Surrogate-model predictions

orthorhombic CrB (010)/tetragonal YSi<sub>2</sub> (001) interface by surrogate r²SCAN+rVV10 → work of separation W<sub>sep</sub> 5.57 J m⁻²
tetragonal Hf<sub>3</sub>Ge<sub>2</sub> (110)/cubic NaBr (110) interface by surrogate r²SCAN+rVV10 (remark: this method failed a lab check: work of separation) → work of separation W<sub>sep</sub> 0.74 J m⁻²